Learned estimates of DFT results.

CaScSi$_{2}$ (No. 26) was studied in ML-DFT-r2SCAN, where its bulk modulus equals 76 GPa.
Ag5SeO6 (C2/m) was studied in ML-DFT-PBEsol, where its bulk modulus equals 117 GPa.
Ca$_{7}$Ge$_{3}$O$_{2}$ (No. 65) was studied in ML-DFT-r2SCAN, where its bulk modulus equals 57 GPa.
Within ML-r²SCAN+rVV10, BaGe$_{2}$Sb$_{2}$ (No. 62) is found to have a bulk modulus of 37.7 GPa.
YAgGe (No. 189) was studied in ML-DFT-r2SCAN, where its bulk modulus equals 92 GPa.
Zn$_{10}$IrSb$_{5}$ (No. 97) was studied in ML-DFT-r2SCAN, where its bulk modulus equals 72 GPa.
Within ML-DFT-r2SCAN, BaSr$_{3}$Si$_{2}$ (No. 26) is found to have a bulk modulus of 29.5 GPa.
Ca$_{3}$Lu$_{2}$ZrFe$_{4}$C$_{10}$ (No. 38) was studied in ML-DFT-r2SCAN, where its bulk modulus equals 126 GPa.
Zr$_{2}$Ta$_{2}$TeAsC$_{2}$ (No. 186) was studied in ML-DFT-r2SCAN, where its bulk modulus equals 177 GPa.
Within ML-DFT-r2SCAN, AlTa2O6 (Pmn21) is found to have a bulk modulus of 214 GPa.
Sc$_{4}$Au$_{2}$CuZn (No. 166) was studied in ML-DFT-r2SCAN, where its bulk modulus equals 103 GPa.
Within ML-DFT-r2SCAN, Sc$_{3}$Rh$_{2}$Se$_{3}$ (No. 189) is found to have a bulk modulus of 100 GPa.
Ti$_{3}$Fe$_{2}$Hg$_{2}$ (No. 139) was studied in ML-DFT-r2SCAN, where its bulk modulus equals 103 GPa.
Within ML-r²SCAN+rVV10, Nb$_{3}$GaC$_{2}$ (No. 194) is found to have a bulk modulus of 223 GPa.
NbRhCu$_{2}$ (No. 216) was studied in ML-DFT-r2SCAN, where its bulk modulus equals 203 GPa.
Zn$_{3}$P$_{2}$ (trizinc diphosphide) (No. 34) was studied in ML-r²SCAN+rVV10, where its bulk modulus equals 78 GPa.
Ta$_{4}$MgNi (No. 97) was studied in ML-DFT-r2SCAN, where its bulk modulus equals 176 GPa.
Within ML-DFT-r2SCAN, La$_{4}$Cu$_{2}$ZnMoO$_{12}$ (No. 12) is found to have a bulk modulus of 139 GPa.
Within ML-r²SCAN+U, BaLaCl$_{5}$ (No. 15) is found to have a bulk modulus of 39.5 GPa.
Within ML-DFT-r2SCAN, RhPtCuAl (F-43m) is found to have a bulk modulus of 216 GPa.
Ge4H8ClCoOS (P21/c) was studied in ML-r²SCAN+rVV10, where its bulk modulus equals 13.0 GPa.
Be$_{8}$Ge$_{7}$SiAs$_{4}$P$_{12}$ (No. 14) was studied in ML-DFT-r2SCAN, where its bulk modulus equals 86 GPa.
Within ML-DFT-r2SCAN, K$_{2}$Na$_{4}$Be$_{2}$O$_{5}$ (No. 136) is found to have a bulk modulus of 58 GPa.
Within ML-DFT-r2SCAN, BaMg$_{10}$Zn$_{2}$ (No. 16) is found to have a bulk modulus of 37.0 GPa.